# Approximate values from a learned model for materials that may not exist

- In0.375Ga0.625As/Zn0.5625Mg0.4375S0.75Te0.25 on GaAs(001): ML-HSE06 with spin–orbit coupling (remark: this method failed a lab check) valence band offset ΔEv (positive if lower in the second layer) 1.06 eV